Surrogate-model predictions

Within surrogate r2SCAN, La on Si moving with a neighbouring V_Si, q = -2 in 4H-SiC is found to have a migration barrier of 3.84 eV.

Sb on interstitial sites, q = -1 in SnO2 [P42/mnm] (rutile) was studied in ML-r2SCAN, where its migration enthalpy equals 0.75 eV.